an ML model of a dielectric-dependent hybrid + SOC gives the interface of β-In₀.₂₅Ga₁.₇₅O₃ with β-Al₀.₂₅In₀.₂₅Ga₁.₅O₃, pseudomorphic on β-Al₁.₅In₀.₅O₃(001) (remark: this method failed a lab check) a band offset VBM(first layer) − VBM(second layer) of 0.0 eV.